Machine-learning estimates, not calculations

monoclinic HfO2 (space group P21/c), first-neighbour pair formed by a vacancy left by a missing Hf atom and interstitial Cu / surrogate HSE06 (remark: shallow levels aren't counted) / transition level above valence band (-2/-3): 3.59 eV